{"compound": "MgAgO3(001) slab", "space_group": "P21/c, No. 14", "method": "ML-DFT-r2SCAN", "surface energy per unit area [J/m2]": 0.98}
{"compound": "C3O4", "space_group": "P3121, No. 152", "method": "ML-DD-r²SCANH with spin-orbit coupling", "predicted Eg [eV]": 7.07}
{"compound": "Ho2Te5O13", "space_group": "P-1", "system": "(302) surface", "method": "ML-DFT-r2SCAN", "surface energy per unit area [J/m2]": 0.48}
{"compound": "Ba2Cd6Fe4Sn3Se8S12", "space_group": "Cc", "method": "ML-r²SCAN+rVV10", "predicted Eg [eV]": 1.05}
{"compound": "Sr2LaSbTe6", "space_group": "R-3, No. 148", "method": "ML-r²SCANh", "ε(0)": 21.6}
{"compound": "MgZn4Ag2GeS8", "space_group": "R3", "method": "ML-DFT-r2SCAN", "predicted Eg [eV]": 1.86}
{"compound": "IrGeS", "space_group": "P21/c", "system": "(100) surface", "method": "ML-DFT-r2SCAN", "ionization potential (IP) [eV]": 5.52}
{"compound": "Sr7Ca7Te4PdPt7", "space_group": "P21/m", "method": "ML-r²SCAN+rVV10", "enthalpy of formation [eV atom⁻¹]": -1.17}
{"compound": "Y3O4F", "space_group": "C2/c, No. 15", "method": "ML-DFT-r2SCAN", "incompressibility [GPa]": 131}
{"compound": "CaZrP metallic glass (atomic ratio Ca:Zr:P = 58:30:12)", "method": "ML-DFT-r2SCAN", "remark": "a learned potential made the glass; the modulus is about 15% above a fully relaxed glass's", "Young modulus [GPa]": 29.4}
{"compound": "Os3Au/SiO2 interface", "method": "ML-DFT-r2SCAN", "remark": "a learned potential made the glass", "unrelaxed work of adhesion [J/m2]": 0.29}
{"compound": "GaP covered by Si0.7B0.3O1.85", "method": "ML-r²SCAN with hybrid band edges", "remark": "a learned potential made the glass; this method failed a lab check", "conduction-edge offset (Si0.7B0.3O1.85 relative to GaP) [eV]": 3.63}
{"compound": "LaSc0.75Al0.25O3/SrHf0.5Zr0.5O3 heterojunction, strained to LaScO3 (001)", "method": "an ML model of a dielectric-dependent hybrid+SOC", "remark": "this method failed a lab check", "conduction band offset Ec(SrZr0.5Hf0.5O3) − Ec(LaAl0.25Sc0.75O3) [eV]": -0.64}
{"compound": "LaTl3NiPd", "space_group": "P-3m1, No. 164", "method": "ML-DFT-r2SCAN", "shear modulus [GPa]": 19.6}
{"compound": "Pm-3m LaZn(100) on Pbca PdS2(001)", "method": "ML-r²SCAN+rVV10 with HSE06 band edges", "remark": "this method failed a lab check", "n-type Schottky barrier height [eV]": 0.29}
{"compound": "Y3GaSi5(116) slab", "space_group": "I41md, No. 109", "method": "ML-DFT-PBEsol", "surface energy per unit area [J/m2]": 0.85}
{"compound": "Al0.8125In0.1875N/Al0.9375In0.0625N heterojunction, strained to GaN (0001)", "method": "ML-HSE06+SOC", "remark": "this method failed a lab check", "conduction band offset Ec(In0.0625Al0.9375N) − Ec(In0.1875Al0.8125N) [eV]": 0.70}
{"compound": "alpha-Cr", "system": "Pt at infinite dilution", "method": "ML-DFT-r2SCAN", "solution enthalpy referenced to the pure solute element [eV]": -0.20}
{"compound": "Mg2Pd3Ag3", "space_group": "Pmmm, No. 47", "method": "ML-DFT-r2SCAN", "plasma energy [eV]": 5.95}
{"compound": "Ca2MgMoO6", "space_group": "C2/m, No. 12", "system": "Mo_Mg center", "method": "ML-DFT-HSE06", "remark": "further charges may be stable", "(0/-1) thermodynamic transition level above the valence band edge [eV]": 3.75}
{"compound": "FeMnIr2", "space_group": "R-3m, No. 166", "method": "ML-DFT-PBEsol", "resistivity ρ at 300 K [μΩ-cm]": 24.6}
{"compound": "Bi2Te2Se(0001) slab", "space_group": "R-3m, No. 166", "system": "from the bulk band edges", "method": "ML-DFT-HSE06", "ionization potential (IP) [eV]": 5.32}
{"compound": "Ba2PI(0001) slab", "space_group": "R-3m, No. 166", "method": "ML-DFT-r2SCAN", "ionization potential (IP) [eV]": 4.77}
{"compound": "KNa3Se2", "space_group": "C2/m", "method": "ML-DFT-r2SCAN", "ε∞": 3.45}